Surrogate-model predictions

- YB6(111) [Pm-3m] deposited on RuAl(100) [Pm-3m]: ML-r2SCAN+rVV10 work of separation per unit area 4.32 J m-2
- ZnPtF6(01-12) [R-3] deposited on MoS2(0001) [R3m]: ML-r2SCAN+rVV10 work of separation per unit area 0.22 J m-2